Surrogate-model predictions

Within surrogate r2SCAN+rVV10, W(110) on ScN(001) (rock salt structure) (remark: this method failed its lab check) is found to have an interface separation energy of 2.39 J/m^2.

Within surrogate r2SCAN+rVV10, LaCuO2 (01-12) with a Bi2O2Te (103) overlayer is found to have a work of separation per unit area of 0.8 J/m^2.

Within surrogate r2SCAN+rVV10, P-6m2 WC(10-10) on P63/mmc ScTe(10-11) is found to have a work of separation per unit area of 2.57 J/m^2.

Within surrogate r2SCAN+rVV10, I4/mmm NbGa3(101) on Pm-3m HoTl(111) is found to have a work of separation per unit area of 2.66 J/m^2.

Fm-3m Li2S(111) on Fd-3m C(110) was studied in surrogate r2SCAN+rVV10, where its work of separation per unit area equals 0.6 J/m^2.

Pm-3m TmAu(100) on I41/amd Mo2N(101) was studied in surrogate r2SCAN+rVV10, where its work of separation per unit area equals 3.61 J/m^2.

Within surrogate r2SCAN+rVV10, Li (100) with an YCu5 (0001) overlayer is found to have a work of separation per unit area of 2.11 J/m^2.

Within surrogate r2SCAN+rVV10, La(111) on Si-ended La2SiO5(010) (X1 oxyorthosilicate structure) (remark: this method failed a lab check: a work of adhesion's change between two substrates) is found to have an interface separation energy of 1.14 J/m^2.

Within surrogate r2SCAN+rVV10, P63/mmc Zr(10-10) on I-42d AgGaTe2(101) (remark: this method failed a lab check: work of separation) is found to have a work of separation per unit area of 2.53 J/m^2.

Within surrogate r2SCAN+rVV10, PdSb2 (111) with a WB2 (0001) overlayer is found to have a work of separation per unit area of 3.17 J/m^2.

Within surrogate r2SCAN+rVV10, Ca (111) on top of ZnGa2O4 (001) (remark: this method failed a lab check: a work of adhesion's change between two substrates) is found to have an interface separation energy of 1.9 J/m^2.

Within surrogate r2SCAN+rVV10, ZnO (10-10) with a Nb2Se3 (10-1) overlayer (remark: this method failed a lab check: work of separation) is found to have a work of separation per unit area of 0.65 J/m^2.